Rough figures, taken from calculations and perturbed at random.

We report the approximate HSE06 + spin-orbit coupling CBM of InAs0.75P0.25 relative to GaSb for the interface of GaSb with InAs1−xPx (x = 0.25) (substrate: GaSb(001)) as about -0.64 eV.
At the approximate HSE06 + spin-orbit coupling level, the CBM of Al0.0625Ga0.9375N relative to Al0.625Ga0.375N for the interface of AlxGa1−xN (x = 0.625) with AlxGa1−xN (x = 0.0625) (substrate: AlN(0001)) is about -0.73 eV.
Q: What is the approximate HSE06 + spin-orbit coupling CBM of Hg0.1875Zn0.8125S0.5625Te0.4375 relative to Al0.375Ga0.625As0.9375Sb0.0625 for the interface of Al0.375Ga0.625As0.9375Sb0.0625 with Hg0.1875Zn0.8125S0.5625Te0.4375 (substrate: Ge(110)) (remark: this method failed a lab check: barrier for electrons)? A: about -0.21 eV.
The approximate HSE06 + spin-orbit coupling prediction for the CBM of ZnS0.8125Se0.1875 relative to Al0.8125Ga0.1875P of Al0.8125Ga0.1875P/ZnS0.8125Se0.1875 on ZnS0.8125Se0.1875(110) (remark: this method failed a lab check: barrier for electrons) is 0.55 eV.
Checked the approximate dielectric-dependent hybrid + spin-orbit coupling CBM of β-In0.25Ga1.75O3 relative to β-In0.5Ga1.5O3 for β-In0.5Ga1.5O3/β-In0.25Ga1.75O3 on β-In0.5Ga1.5O3(010) and got about 0.3 eV.
Going by approximate HSE06 + spin-orbit coupling, the CBM of Al0.6875Ga0.3125As relative to Al0.875Ga0.125As0.9375Sb0.0625 for the interface of Al0.875Ga0.125As0.9375Sb0.0625 with AlxGa1−xAs (x = 0.6875) (substrate: GaAs(110)) should be 0.31 eV.
Modelling the interface of InAs with InxAl1−xP (x = 0.625) (substrate: InP(001)) with approximate HSE06 + spin-orbit coupling, one finds that the CBM of In0.625Al0.375P relative to InAs is 1.15 eV.
In the approximate HSE06 + spin-orbit coupling description of the interface of Ge with Si1−xGex (x = 0.6875) (substrate: Ge(001)), the CBM of Si0.3125Ge0.6875 relative to Ge is about -0.46 eV.
[approximate HSE06 + spin-orbit coupling] The CBM of Si0.59375Ge0.40625 relative to Si0.34375Ge0.65625 for the interface of Si1−xGex (x = 0.65625) with Si1−xGex (x = 0.40625) (substrate: Si0.5Ge0.5(110)) is about -0.40 eV.
